Neural-network predictions for materials that may not exist (not calculations).

Calculations on Mn2Bi4Rh7S7 in P-31m with ML-r2SCAN yield an energetic preference for ferromagnetism over the lowest-lying alternative ordering of -8 meV per magnetic atom.